Q: What does ML-r²SCAN+rVV10 give for C$_{12}$H$_{24}$Cl$_{2}$SrN$_{6}$O$_{7}$ (#5)?
A: The estimated gap slope with log volume is 0.43 eV.

Q: What does ML-r²SCAN+rVV10 give for SrAsS$_{2}$ (#14)?
A: The estimated gap slope with log volume is 1.04 eV.

Task: estimate the ML-r²SCAN+rVV10 result for CsCeSiO4 (P212121).
Answer: estimated gap slope with log volume 0.22 eV

Q: What does ML-r²SCAN+rVV10 give for TiNI (Pmmn)?
A: The estimated gap slope with log volume is 0.00 eV.

Task: estimate the ML-r²SCAN result for BiMg$_{2}$RuO$_{6}$ (#146).
Answer: estimated gap slope with log volume 2.14 eV

Task: estimate the ML-r²SCAN result for Y$_{2}$SiO$_{5}$ (#14).
Answer: estimated gap slope with log volume -2.46 eV

Task: estimate the ML-r²SCAN result for Gd3ScO6 (Cmc21).
Answer: estimated gap slope with log volume 0.73 eV

Task: estimate the ML-r²SCAN result for Ho$_{2}$Te$_{3}$ (#12) (remark: 4f levels left out).
Answer: estimated gap slope with log volume 4.23 eV

Task: estimate the ML-r²SCAN+U result for MnGeF$_{4}$ (#2).
Answer: estimated gap slope with log volume 1.07 eV

Q: What does ML-r²SCAN give for Ca$_{2}$HfS$_{4}$ (#65)?
A: The estimated gap slope with log volume is 2.29 eV.

Q: What does ML-r²SCAN+U give for CrIrO$_{3}$ (#14)?
A: The estimated gap slope with log volume is -2.27 eV.

Q: What does ML-r²SCAN+rVV10 give for Cs$_{11}$Ru$_{2}$Au$_{4}$Br$_{12}$Cl (#12)?
A: The estimated gap slope with log volume is 0.40 eV.